Machine-learning estimates, not calculations

tetragonal NbRu(110)/cubic Sc3InN(100) by surrogate r2SCAN+rVV10 -> ideal work of separation (W_sep) 3.9 J/m2
tetragonal Zr5Te4(100)/cubic LaMg2(110) by surrogate r2SCAN+rVV10 -> ideal work of separation (W_sep) 1.1 J/m2
hexagonal AlN(11-20)/rhombohedral Sr3V2O8(0001) by surrogate r2SCAN+rVV10 -> ideal work of separation (W_sep) 1.2 J/m2
cubic Si(111)/trigonal CaCd2P2(10-11) by surrogate r2SCAN+rVV10 -> ideal work of separation (W_sep) 1.3 J/m2
monoclinic NbSb2(10-1)/orthorhombic TiSi(001) by surrogate r2SCAN+rVV10 -> ideal work of separation (W_sep) 1.6 J/m2
cubic Fe3Al(100)/tetragonal LaSF(001) by surrogate r2SCAN+rVV10 (remark: this method failed a lab check: work of separation) -> ideal work of separation (W_sep) 2 J/m2
Fm-3m NiSi2(111) on Cmc21 MoP2(010) by surrogate r2SCAN+rVV10 -> ideal work of separation (W_sep) 1.6 J/m2
hexagonal TaGe2(10-11)/hexagonal SrAg5(11-21) by surrogate r2SCAN+rVV10 -> ideal work of separation (W_sep) 1.9 J/m2
cubic LaS(100)/orthorhombic RuP2(101) by surrogate r2SCAN+rVV10 (remark: this method failed a lab check: work of separation) -> ideal work of separation (W_sep) 2.3 J/m2
cubic Nb3Sn(110)/hexagonal Ta2AlC(0001) by surrogate r2SCAN+rVV10 -> ideal work of separation (W_sep) 4.6 J/m2
hexagonal SrPd5(10-10)/cubic Co2MnSi(111) by surrogate r2SCAN+rVV10 -> ideal work of separation (W_sep) 3.9 J/m2
Ta(110)–La2SiO5(−101) (X1 oxyorthosilicate structure) interface by surrogate r2SCAN+rVV10 (remark: this method failed a lab check: a work of adhesion's change between two substrates) -> separation work 1.6 J/m2
orthorhombic Ti6Ge5(010)/cubic NbRh3(100) by surrogate r2SCAN+rVV10 -> ideal work of separation (W_sep) 4.2 J/m2
Pm-3m ScPd3(100) on P63/mmc Zr(0001) by surrogate r2SCAN+rVV10 -> ideal work of separation (W_sep) 4.6 J/m2
tetragonal Hf2Ge(101)/tetragonal LaCuOSe(101) by surrogate r2SCAN+rVV10 (remark: this method failed a lab check: work of separation) -> ideal work of separation (W_sep) 1.8 J/m2
cubic Co2FeAl(111)/cubic HoTl(111) by surrogate r2SCAN+rVV10 -> ideal work of separation (W_sep) 3.4 J/m2
cubic Co2FeAl(111)/orthorhombic Sr2PdO3(101) by surrogate r2SCAN+rVV10 (remark: this method failed a lab check: work of separation) -> ideal work of separation (W_sep) 2 J/m2
Ta(110) on CoSi(001) (FeSi structure) by surrogate r2SCAN+rVV10 (remark: this method has passed no lab check, and failed one on pairs that react) -> separation work 4.6 J/m2
orthorhombic Nb3B4(001)/orthorhombic V6Si5(011) by surrogate r2SCAN+rVV10 -> ideal work of separation (W_sep) 4.4 J/m2
P63/mmc ScAl3C3(0001) on Fd-3m ZnCr2O4(111) by surrogate r2SCAN+rVV10 -> ideal work of separation (W_sep) 2.2 J/m2
Pb(001) on LiCl(110) (rock salt structure) by surrogate r2SCAN+rVV10 (remark: this method failed a lab check: a work of adhesion's change between two substrates) -> separation work 0.3 J/m2
hexagonal ThIr5(0001)/cubic Al(100) by surrogate r2SCAN+rVV10 -> ideal work of separation (W_sep) 5.5 J/m2
rhombohedral Bi(01-12)/hexagonal Ta4AlC3(0001) by surrogate r2SCAN+rVV10 -> ideal work of separation (W_sep) 2.8 J/m2
orthorhombic Ni2Si(100)/cubic CuCl(110) by surrogate r2SCAN+rVV10 (remark: this method failed a lab check: work of separation) -> ideal work of separation (W_sep) 1.5 J/m2
orthorhombic BaPd(010)/cubic RuSi(110) by surrogate r2SCAN+rVV10 (remark: this method failed a lab check: work of separation) -> ideal work of separation (W_sep) 2 J/m2
Im-3m W(100) on Fm-3m Au(100) by surrogate r2SCAN+rVV10 -> ideal work of separation (W_sep) 4 J/m2
I-42m V3S(101) on Fm-3m AcH2(110) by surrogate r2SCAN+rVV10 -> ideal work of separation (W_sep) 1.6 J/m2
cubic YZn(100)/hexagonal GaN(10-10) by surrogate r2SCAN+rVV10 (remark: this method failed a lab check: work of separation) -> ideal work of separation (W_sep) 2.6 J/m2
orthorhombic Bi2MoO6(100)/monoclinic CaAl4O7(100) by surrogate r2SCAN+rVV10 -> ideal work of separation (W_sep) 1.6 J/m2
cubic TiW(110) [bcc (110)]/tetragonal Si3Ge(112) [diamond structure (110)] by surrogate r2SCAN+rVV10 (remark: this method failed a lab check: work of separation) -> ideal work of separation (W_sep) 3.7 J/m2
trigonal Ti2O(01-11)/orthorhombic Zr3AlN(001) by surrogate r2SCAN+rVV10 -> ideal work of separation (W_sep) 2.8 J/m2
Pt3Sn(111)–Ta2C(0001) (anti-CdI2 structure) interface by surrogate r2SCAN+rVV10 (remark: this method has passed no lab check, and failed one on pairs that react) -> separation work 4.9 J/m2